CaF2(111) covered by Na2O(111) was studied in ML-r2SCAN+rVV10 (remark: this method failed a lab check), where its interfacial work of separation equals 0.3 J/m^2. TiSb2(110) covered by Ni5Ge3(100) was studied in ML-r2SCAN+rVV10 (remark: this method failed a lab check), where its interfacial work of separation equals 2.7 J/m^2. Cu2O(110) covered by CuAl(11-2) was studied in ML-r2SCAN+rVV10 (remark: this method failed a lab check), where its interfacial work of separation equals 2.6 J/m^2. Ta2GaC(0001) covered by Co2MnSi(111) was studied in ML-r2SCAN+rVV10 (remark: this method failed a lab check), where its interfacial work of separation equals 5.0 J/m^2. Ni3Ge(110) covered by LaH2(111), coincidence cell 3 was studied in ML-r2SCAN+rVV10 (remark: this method failed a lab check), where its interfacial work of separation equals 2.8 J/m^2. Within ML-r2SCAN+rVV10, Fm-3m NdSb(100) on Fm-3m RbCl(100) (remark: this method failed a lab check) is found to have an interfacial work of separation of 0.4 J/m^2. Ba3In2O6(001) covered by AlP(111)B was studied in ML-r2SCAN+rVV10 (remark: this method failed a lab check), where its interfacial work of separation equals 1.6 J/m^2. Fm-3m MgO(100) on Fm-3m CaS(100), fit 2 was studied in ML-r2SCAN+rVV10 (remark: this method failed a lab check), where its interfacial work of separation equals 0.4 J/m^2. CdP2(110) covered by Al4C3(0001), coincidence cell 2 was studied in ML-r2SCAN+rVV10 (remark: this method failed a lab check), where its interfacial work of separation equals 0.6 J/m^2. InGaO3(11-20) covered by RhSi(100), coincidence cell 2 was studied in ML-r2SCAN+rVV10 (remark: this method failed a lab check), where its interfacial work of separation equals 1.7 J/m^2. Cu2O(110) covered by Ge(111) was studied in ML-r2SCAN+rVV10 (remark: this method failed a lab check), where its interfacial work of separation equals 1.7 J/m^2. Sr3BiN(100) covered by ScPt(110), coincidence cell 3 was studied in ML-r2SCAN+rVV10 (remark: this method failed a lab check), where its interfacial work of separation equals 1.6 J/m^2. Within ML-r2SCAN+rVV10, Im-3m Fe(111) on Pm-3m SrTl(110) (remark: this method failed a lab check) is found to have an interfacial work of separation of 2.1 J/m^2. Within ML-r2SCAN+rVV10, P-3m1 SnSe2(0001) on P42/mnm TiO2(101), fit 2 (remark: this method failed a lab check) is found to have an interfacial work of separation of 0.3 J/m^2. Ni(100) covered by KCl(100) was studied in ML-r2SCAN+rVV10 (remark: this method failed a lab check), where its interfacial work of separation equals 0.8 J/m^2. Within ML-r2SCAN+rVV10, TiSi2(021) [Cmcm] covered by Na(100) (remark: this method failed a lab check) is found to have an interfacial work of separation of 1.3 J/m^2. Within ML-r2SCAN+rVV10, Im-3m W(110) on Cmc21 Bi2SiO5(110) (remark: this method failed a lab check) is found to have an interfacial work of separation of 2.2 J/m^2. RhF3(01-12) covered by CoSn2(110) was studied in ML-r2SCAN+rVV10 (remark: this method failed a lab check), where its interfacial work of separation equals 1.9 J/m^2. Within ML-r2SCAN+rVV10, In(001) covered by LuRh2(100) (remark: this method failed a lab check) is found to have an interfacial work of separation of 2.9 J/m^2. ZnTe(100) covered by Ti2N(210) was studied in ML-r2SCAN+rVV10 (remark: this method failed a lab check), where its interfacial work of separation equals 2.0 J/m^2. Within ML-r2SCAN+rVV10, NaF(100) covered by In6S7(001), coincidence cell 2 (remark: this method failed a lab check) is found to have an interfacial work of separation of 0.2 J/m^2. BaF2(111) covered by YOF(0001) was studied in ML-r2SCAN+rVV10 (remark: this method failed a lab check), where its interfacial work of separation equals 0.8 J/m^2. Within ML-r2SCAN+rVV10, CoSi2(110) covered by Pt(111), coincidence cell 3 (remark: this method failed a lab check) is found to have an interfacial work of separation of 4.5 J/m^2. Within ML-r2SCAN+rVV10, TiGe2(111) covered by ScPd3(100) (remark: this method failed a lab check) is found to have an interfacial work of separation of 3.2 J/m^2.